Estimates, from a fitted model

Columns: ML-estimated atomic volume [Å³]; ML-estimated heat of formation [eV/atom]
Cl2 Ge4 H10 K1 O1 P1: 15.79, -0.44
B6 Re2 Rh21: 12.34, -0.23
Mg2GeSi2Ir5: 13.99, -0.64
Cs2NaCuF6: 16.60, -2.58
Nb2(SO4)(WO3)2: 15.50, -2.32
As1 F1 Ga1 Na1 O4: 11.66, -2.13
H1 Ho1 O2: 10.92, -2.91
LiNiIO6: 10.83, -0.84
B1 F2 Ge2 O3 Tl1: 16.91, -1.94
ordered Mg$_{0.5}$Hg$_{0.5}$H$_{8}$I$_{2}$O$_{4}$: 14.31, -0.96
Cd1 Cr3 Fe1 Na7 O12: 12.68, -2.00
MnLi8N4Cl2: 12.11, -0.96
H9IrCl2O7: 10.73, -0.76
NiI5C6O2F7: 22.0, -0.92
H4 Mg1 N2 O2 S2 Si2: 13.79, -1.34
NiHOF: 9.08, -1.58
RbYTe6P2: 34.6, -0.65
Co29 Ni10 Si4 Tb3: 12.17, -0.25
Cu3Cl2O2: 15.39, -0.83
Ag1 Ce1 Te2: 29.7, -1.15
YMn3C: 13.87, -0.33
Cl2 H6 Mn1 N2: 11.88, -0.73
Au1 Na1 S2: 21.6, -0.53
Rb$_{0.75}$Na$_{0.25}$NbTeO$_{6}$: 15.08, -2.06
I3 O13 Rb1 V2: 15.58, -1.23
As1 F9 H3 N1 O1 Sr1: 12.24, -2.13
RbAlS2: 27.2, -1.57
yttrium oxyselenide (Y$_{2}$O$_{2}$Se): 17.14, -3.57
SrNdTlO4: 15.25, -2.57
Ba1 Rh1 Sn1: 27.6, -0.67
C$_{10}$H$_{4}$Cl$_{2}$O$_{2}$Se$_{0.2}$S$_{0.8}$: 13.00, -0.11
Ba1 Ni1 O6 Si2 (space group Cmcm, orthorhombic): 13.07, -2.85